Estimated by a model fitted to DFT

We ran estimated r2SCAN+rVV10 on L12 HfIr3(111) on top of cubic K2SiF6(111) (remark: this method failed a lab check: work of separation) and found that its ideal work of separation (W_sep) is 0.6 J/m^2.
We ran estimated r2SCAN+rVV10 on cubic Sc3InN(110) on top of cubic BaSe(100) (remark: this method failed a lab check: work of separation) and found that its ideal work of separation (W_sep) is 0.93 J/m^2.
When P6/mmm MgB2(10-11) on P4/mmm NbIr(101) is calculated with estimated r2SCAN+rVV10, the ideal work of separation (W_sep) is 3.83 J/m^2.
We ran estimated r2SCAN+rVV10 on tetragonal Bi2O2Se(103) on top of rhombohedral B6As(10-11) and found that its ideal work of separation (W_sep) is 1.8 J/m^2.
When cubic ScPt3(110) on top of InSe(0001) (P63/mmc) is calculated with estimated r2SCAN+rVV10 (remark: this method failed a lab check: work of separation), the ideal work of separation (W_sep) is 1.36 J/m^2.
When rock-salt NiO(100) on top of tetragonal AlInAs2(001) [zincblende (100)] is calculated with estimated r2SCAN+rVV10, the ideal work of separation (W_sep) is 0.93 J/m^2.
We ran estimated r2SCAN+rVV10 on monoclinic Ga2O3(100) on top of matlockite-type PbBrF(001) and found that its ideal work of separation (W_sep) is 0.32 J/m^2.
When P63/mmc Sr(0001) on P42/mnm TaO2(101) is calculated with estimated r2SCAN+rVV10, the ideal work of separation (W_sep) is 1.53 J/m^2.
When cubic Cu3Au(100) on top of hexagonal LaCu2(10-11) is calculated with estimated r2SCAN+rVV10, the ideal work of separation (W_sep) is 2.76 J/m^2.
When tetragonal TeO2(100) on top of rhombohedral NaInSe2(10-11) is calculated with estimated r2SCAN+rVV10, the ideal work of separation (W_sep) is 0.66 J/m^2.
When rhombohedral Ni3S2(10-11) on top of tetragonal HfSiS(001) is calculated with estimated r2SCAN+rVV10, the ideal work of separation (W_sep) is 0.55 J/m^2.
We ran estimated r2SCAN+rVV10 on I-43d Sc4C3(100) on Fm-3m ScN(100) and found that its ideal work of separation (W_sep) is 1.93 J/m^2.
When cubic CoSi2(111) on top of hexagonal YCu5(10-10) is calculated with estimated r2SCAN+rVV10, the ideal work of separation (W_sep) is 2.95 J/m^2.
When hexagonal Zr(10-10) on top of hexagonal WC(10-11) is calculated with estimated r2SCAN+rVV10, the ideal work of separation (W_sep) is 4.64 J/m^2.
When trigonal Sb2Te(0001) on top of orthorhombic GeS(100) is calculated with estimated r2SCAN+rVV10 (remark: this method failed a lab check: work of separation), the ideal work of separation (W_sep) is 0.32 J/m^2.
We ran estimated r2SCAN+rVV10 on rhombohedral Ti5Al2C3(0001) on top of tetragonal Si3Ge(112) [diamond structure (110)] (remark: this method failed a lab check: work of separation) and found that its ideal work of separation (W_sep) is 3.85 J/m^2.
When orthorhombic Sr2Ge(001) on top of hexagonal GaN(10-10) is calculated with estimated r2SCAN+rVV10, the ideal work of separation (W_sep) is 1.47 J/m^2.
We ran estimated r2SCAN+rVV10 on I4/mmm ZrH2(101) on Pm-3m ScPd3(100) and found that its ideal work of separation (W_sep) is 2.91 J/m^2.
When fcc Au(111) on top of hexagonal Ta2GaC(0001) is calculated with estimated r2SCAN+rVV10, the ideal work of separation (W_sep) is 4.16 J/m^2.
When Ca(111)/ZrO2(110) (polar orthorhombic hafnia type) is calculated with estimated r2SCAN+rVV10 (remark: this method failed a lab check: a work of adhesion's change between two substrates), the separation work is 1.65 J/m^2.
When Pm-3m CuAu3(100) on Pnma CaSnO3(010) is calculated with estimated r2SCAN+rVV10 (remark: this method failed a lab check: work of separation), the ideal work of separation (W_sep) is 1.7 J/m^2.
When Cmcm ZrSi2(001) on R-3m Th3N4(01-15) is calculated with estimated r2SCAN+rVV10 (remark: this method failed a lab check: work of separation), the ideal work of separation (W_sep) is 1.48 J/m^2.
We ran estimated r2SCAN+rVV10 on Im-3m Nb(100) on P63/mmc Os(10-10) and found that its ideal work of separation (W_sep) is 5.59 J/m^2.
When Pnma NiGe(001) on I41md TaAs(103) is calculated with estimated r2SCAN+rVV10, the ideal work of separation (W_sep) is 2.18 J/m^2.
When hexagonal La(0001) on top of tetragonal MoO2(101) is calculated with estimated r2SCAN+rVV10, the ideal work of separation (W_sep) is 3.12 J/m^2.
We ran estimated r2SCAN+rVV10 on I4/mcm Mo5Si3(101) on R-3 MgPdF6(01-12) (remark: this method failed a lab check: work of separation) and found that its ideal work of separation (W_sep) is 3.75 J/m^2.
When Fm-3m CoSi2(110) on Pm-3m TiRu(111) is calculated with estimated r2SCAN+rVV10, the ideal work of separation (W_sep) is 4.42 J/m^2.
When zircon-type ZrSiO4(110) on top of tetragonal ZnF2(100) is calculated with estimated r2SCAN+rVV10, the ideal work of separation (W_sep) is 2.25 J/m^2.
We ran estimated r2SCAN+rVV10 on V(110) on Bi2O3(010) (bismite structure) (remark: this method failed a lab check: a work of adhesion's change between two substrates) and found that its separation work is 2.23 J/m^2.
We ran estimated r2SCAN+rVV10 on Ba(110)/FeB-structured HfSi(210) (remark: this method has passed no lab check, and failed one on pairs that react) and found that its separation work is 1.54 J/m^2.
When Au(001)/β-NaFeO2-structured MgSiN2(100) is calculated with estimated r2SCAN+rVV10 (remark: this method failed its lab check), the separation work is 1.54 J/m^2.
When antiperovskite Ti3InN(100) on top of cubic SnF3(100) is calculated with estimated r2SCAN+rVV10 (remark: this method failed a lab check: work of separation), the ideal work of separation (W_sep) is 3.24 J/m^2.